Q: What does ML-r2SCAN+rVV10 give for the (105) surface of BaCu2Y2Te4 (I-4m2)?
A: The specific surface energy is 0.60 J/m².